* Ti [P6₃/mmc], dilute Ge solute: ML-DFT (r2SCAN) enthalpy of solution from the pure element -1.4 eV
* TiGa₅(151) [Cmmm]: ML-DFT (r2SCAN) vacuum work function 4.2 eV
* NaEu(C2O4)(SeO3)·3H2O [P-1], (001) surface, from the bulk band edges: ML-r2SCAN+rVV10 ionization potential (IP) 6.3 eV
* Ni₂NpO₂N₂ [I2₁3]: ML-DFT (r2SCAN) predicted band gap 0.4 eV
* cubic ZnS(110)/SnF₃(110) interface: ML-r2SCAN+rVV10 with HSE06 band edges valence band discontinuity ΔEv (positive if higher in ZnS) 1.2 eV
* In₃BiO₆ [R3̄]: ML-DFT (r2SCAN) hole effective mass 2.6 m0
* Ar(111)/tetragonal GeO₂(101) interface: ML-r2SCAN+rVV10 with HSE06 band edges valence band discontinuity ΔEv (positive if higher in Ar) -2.5 eV
* LaScO₃/Bi₀.₅La₀.₅GaO₃, pseudomorphic on KTa₀.₅Nb₀.₅O₃(001): an ML model of a dielectric-dependent hybrid+SOC (remark: this method failed a lab check) valence band discontinuity ΔEv (positive if higher in LaScO₃) -0.7 eV
* Pd3Rh2Y [Cmmm]: ML-DFT (r2SCAN) plasma frequency 4.6 eV
* Sm on ZnO(0001̄): ML-r2SCAN with HSE06 band edges (remark: this method failed a lab check; 4f levels left out) n-type SBH -0.1 eV
* YCo₂Sb₂(112) [P4/nmm]: an ML model of the study of adsorption in HSE06+D4 (starting from r2SCAN's structures) HSE06+D4 adsorption energy of hydrogen -0.8 eV
* P43212 SiO2(001) on I4/mmm SrO2(001): ML-r2SCAN+rVV10 with HSE06 band edges valence band discontinuity ΔEv (positive if higher in SiO₂) -1.8 eV